# Approximate values from a learned model (not simulated directly)

Compound & Symmetry & Case & Functional & Remark & Result \\
\hline
Pt4CuGa2 & Ibam & - & ML-r2SCAN & - & plasma frequency 5.05 eV \\
Cu3Zr deposited on amorphous HfSiO4 & - & - & ML-r2SCAN & a learned potential made the glass; this method failed a lab check & effective gate work function φm,eff 4.05 eV \\
La2GaSn & P21/m & La–Sn antisite pair, charge: 0 & ML-r2SCAN & - & energy cost of swapping two nearby atoms 2.74 eV \\
amorphous K0.37Ni0.32Lu0.31 & - & - & ML-r2SCAN & a learned potential made the glass & density (d) 5.71 g/cc \\
Cu2FeRhO4 & P2/m & - & ML-HSE06 & - & optical permittivity ε_opt 7.05 \\
Fm-3m RbI(100) on P-4m2 InGaP2(100) [zincblende (110)] & - & - & ML-r²SCAN+rVV10 & this method failed a lab check & separation work 0.24 J/m² \\
PrOCl(001) on top of GaSb(110) & - & - & ML-r²SCAN+rVV10 with HSE06 band edges & 4f levels left out & ΔEv (PrOCl relative to GaSb) -3.32 eV \\
K3Na8Ag4Br5Cl10 & R-3m & - & ML-r2SCAN & - & formation energy per atom -1.68 eV per atom \\